Mn$_{2}$Cu$_{3}$Ga in R$\bar{3}$m, no. 166 was studied in ML-DFT-r2SCAN, where its formation energy from the elements equals -0.1 eV atom⁻¹.

Within ML-r2SCAN+rVV10, Ce$_{20}$Y$_{6}$Ni$_{4}$Bi$_{3}$Pd$_{2}$ in C2, no. 5 is found to have a modulus of rigidity of 25 GPa.

Within ML-HSE06 + SOC, an In$_{0.0625}$Al$_{0.25}$Ga$_{0.6875}$N/Ga$_{0.3125}$Al$_{0.6875}$N heterostructure, (0001) orientation, at the in-plane lattice constant of In$_{0.25}$Ga$_{0.75}$N (remark: this method failed a lab check) is found to have a barrier height for holes going from In$_{0.0625}$Al$_{0.25}$Ga$_{0.6875}$N to Al$_{0.6875}$Ga$_{0.3125}$N of 0.2 eV.

Within ML-r2SCAN+rVV10, C$_{7}$H$_{7}$N$_{2}$NdO$_{8}$ in P$\bar{1}$, no. 2 is found to have an incompressibility of 33 GPa.

Within ML-r2SCAN+rVV10, Nb$_{3}$ITe$_{3}$ in Cm, no. 8 is found to have a modulus of rigidity of 34 GPa.

Within ML-DFT-HSE06, a zirconium-for-niobium substitution (ZrNb) in Ba$_{2}$Nb$_{2}$O$_{7}$ in Cmc2$_{1}$, no. 36 (remark: further charges may be stable) is found to have a trap level E$_{t}$ − E$_{v}$ (1+/0) of 0.7 eV.

the YAl$_{3}$C$_{3}$(10$\bar{1}$0) surface in P6$_{3}$/mmc, no. 194 was studied in ML-DFT-r2SCAN, where its ionization energy equals 3.8 eV.

a LaC$_{2}$/Ge(110) Schottky contact was studied in ML-r2SCAN with HSE06 band edges (remark: this method failed a lab check), where its n-type barrier height equals 0.5 eV.

Within ML-r2SCAN on a learned potential's paths, sulfur vacancy diffusion in MgFe$_{3}$S$_{6}$ in P6$_{3}$/mcm, no. 193 (path: the easiest) is found to have an E$_{m}$ of 0.8 eV.

Within ML-DFT-r2SCAN, K$_{2}$Y$_{4}$TiZn$_{22}$In$_{5}$ in P$\bar{4}$m2, no. 115 is found to have a formation energy from the elements of -0.3 eV atom⁻¹.

Within ML-DFT-r2SCAN, Pd in Al at 500 K is found to have a ΔG$_{seg}$ (bulk → GB) of -0.4 eV.

Within ML-r2SCAN+rVV10, a neutral beryllium vacancy (VBe) in Mg$_{3}$BeTe$_{4}$ in I$\bar{4}$2m, no. 121 (Be-rich limit) is found to have a defect formation energy of 3.0 eV.

Within ML-r2SCAN+rVV10 on a learned potential's paths, S$_{\mathrm{i}}$ diffusion in MgCd$_{7}$S$_{8}$ in C2, no. 5 (path: the easiest) is found to have an E$_{m}$ of 0.6 eV.

Within ML-HSE06 on a learned potential's paths, Ag migration by the vacancy mechanism in S14H14AgN5O3 in P2/c (charge: 1, path: the easiest) is found to have an E$_{m}$ of 1.1 eV.

Within ML-r2SCAN+rVV10 with HSE06 band edges, Rh on S's site in PdGeS3 in C2/m (remark: further charges may be stable) is found to have an acceptor ionization energy (0/1−) of 1.5 eV.

Within ML-DFT-r2SCAN, MnNi$_{12}$Cu$_{3}$ in P4/mmm, no. 123 is found to have a Drude plasma energy ħΩ_p of 5.4 eV.